Approximate values: calculated results with some random noise added.

Our approximate r2SCAN+rVV10 with HSE06 band edges estimate of the conduction band discontinuity ΔE_c (positive if higher in the film) for P21/c Ca3WO6(010) on Fddd BaAu2P4(001) is about 0.7 eV.
When diffusion of niobium-site titanium via niobium vacancies in niobium (Nb) is treated with approximate r2SCAN, the solute–vacancy pair binding energy (negative = repulsive) is about 0.13 eV.
At the approximate HSE06 level, the E_c − ε(+1/+2) for the complex formed by aluminum incorporated on the titanium sublattice and niobium incorporated on the titanium sublattice in anatase titanium dioxide (remark: the host may rearrange around Al_Ti–Nb_Ti(+2)) is about 3.0 eV.
For the 2D heterostructure BiTeBr/BiTeI, the conduction band discontinuity ΔE_c (positive if higher in the top layer) expected from approximate r2SCAN+rVV10 with HSE06 band edges is about 0.36 eV.
System: Au(i) diffusion in zircon-type hafnium silicate (I41/amd, No. 141, +1 charge state); functional: approximate r2SCAN; upper-bound migration barrier for 3D percolation: about 2.55 eV.
If approximate r2SCAN is used for the O-segregated Σ13(134) rhodium grain boundary (interstitial position 2), the resulting segregation energy per point defect is -1.43 eV.
In the approximate r2SCAN+rVV10 with HSE06 band edges description of a cubic BeS(110)/cubic Y3Al5O12(110) junction, the valence band discontinuity ΔE_v (positive if higher in the film) is about 2.4 eV.
The table lists the approximate r2SCAN+rVV10 with HSE06 band edges conduction band discontinuity ΔE_c (positive if higher in the top layer) for WSeTe on BiTeI (remark: unreliable, as it has next to no gap) as about 2.24 eV.
For H(i) diffusion in fluorite-type calcium fluoride (Fm-3m, No. 225, +1 charge state), approximate r2SCAN gives the migration barrier in all three dimensions as 0.5 eV.
In the case of O solute in Co at 750 K, the segregation energy at the most favourable site from approximate r2SCAN is -1.42 eV.
